Surrogate-model predictions

| Compound | Symmetry | Case | Theory | Result |
|---|---|---|---|---|
| silicon | - | Pd at a site normally held by Si with an extra N atom between lattice sites as its nearest neighbour | ML-predicted HSE06 | binding energy of the complex formed via Pd_Si(0) + N_i(0) → Pd_Si–N_i(0) 1.4 eV |
| rhombohedral perovskite LaAlO3 | - | lanthanum vacancy beside titanium substituting for aluminum | ML-estimated HSE06 | complex binding energy for total charge -2 0.63 eV |
| zinc-blende AlAs | - | first-neighbour pair formed by substitutional Mn on the Al site and Nb on the Al sublattice | estimated HSE06 | binding energy of the +2 complex 0.21 eV |
| cubic GaAs | - | interstitial Be and an interstitial H atom on neighbouring sites | surrogate HSE06 | binding energy of the +1 complex 1.84 eV |
| monoclinic ZrO2 | P21/c | complex of molybdenum in place of one zirconium atom and a vacant zirconium site | estimated HSE06 | fixed-charge binding energy (q = +1) 0.81 eV |
| rutile SnO2 | - | Sb_Sn-N_i complex | surrogate HSE06 | binding energy of the pair in charge state +1 0.07 eV |
| cubic BN | - | 1NN complex of one La atom in place of a host B atom with one O atom in place of a host N atom | ML-estimated HSE06 | binding energy of the pair in charge state -1 2.62 eV |
| beta-Si3N4 | - | 1NN complex of substitutional Ga on the N site with one C atom in an interstitial position | ML-predicted HSE06 | pair binding energy at total charge +1 2.15 eV |
| rutile TiO2 | - | Ga_Ti-Fe_i pair | ML-estimated HSE06 | binding energy of the pair in charge state 0 0.26 eV |
| SiGe, ordered as zinc blende (the real alloy is random) | - | S_Si-Sb_Si pair | ML-predicted HSE06 | binding energy for S_Si(+2) + Sb_Si(+1) → S_Si–Sb_Si(+3) -0.52 eV |
| monoclinic HfO2 | - | single K interstitial and C at a site normally held by O side by side | estimated HSE06 | pair binding energy (C_O(+6) + K_i(+1) → C_O–K_i(+7)) -0.98 eV |
| zinc-blende BAs | - | C_B-Fe_B complex | estimated HSE06 | fixed-charge binding energy for C_B(+1) + Fe_B(-1) → C_B–Fe_B(0) 0.77 eV |
| wurtzite GaN | P63mc | one S atom in place of a host N atom directly beside O at an interstitial site | ML-HSE06 | binding energy for all-neutral constituents 0.73 eV |
| wurtzite AlN | - | Sn occupying one Al site as a nearest neighbour of P occupying one Al site | estimated HSE06 | binding energy at E_F = mid-gap -1.01 eV |
| Hf0.5Zr0.5O2 in hafnia's polar orthorhombic form, with Hf and Zr in alternate (001) planes | - | Mg on Zr's site next to a vacancy of Zr | ML-estimated HSE06 | binding energy (positive if they attract) (Mg_Zr(0) + v_Zr(0) → Mg_Zr–v_Zr(0)) 1.57 eV |
| 2H-WS2 | - | tungsten atom occupying a sulfur site beside titanium on the tungsten site | ML-HSE06 | binding energy (positive if they attract) (Ti_W(-2) + W_S(0) → Ti_W–W_S(-2)) 0.19 eV |
| zinc-blende GaP | F-43m | H interstitial beside Na at a Ga site | ML-predicted HSE06 | binding energy evaluated at the conduction band's bottom -0.26 eV |
| 4H-SiC | - | Al_Si-N_i pair | ML-HSE06 | binding energy (positive if they attract) (Al_Si(0) + N_i(+2) → Al_Si–N_i(+2)) 1.42 eV |
| InGaZnO4 | P2/m | Ga vacancy directly beside Se substituting for O, an ordered alloy | estimated HSE06 | Fermi-level-dependent binding energy at mid-gap 3.99 eV |
| α-Al2O3 | R-3c | interstitial potassium beside substitutional bromine on the oxygen sublattice | ML-predicted HSE06 | neutral-state association energy 2.08 eV |
| wurtzite ZnO | - | nearest-neighbor pair of a Hf atom occupying a Zn site and Cl replacing an O atom | estimated HSE06 | binding energy evaluated at the conduction band's bottom -1.31 eV |
| hexagonal La2O3 | - | Te on the O site next to Te in place of one O atom | surrogate HSE06 | reaction energy gain for Te_O(+2) + Te_O(+4) → Te_O–Te_O(+6) 0.56 eV |
| bixbyite Sc2O3 | - | V_Sc defect next to one Cr atom in an interstitial position | ML-predicted HSE06 | binding energy associated with v_Sc(-3) + Cr_i(+1) → v_Sc–Cr_i(-2) 2.41 eV |
| 2H-WSe2 | P63/mmc | P on the Se site paired with substitutional S on the Se sublattice | ML-estimated HSE06 | Fermi-level-dependent binding energy at the valence band's top -0.02 eV |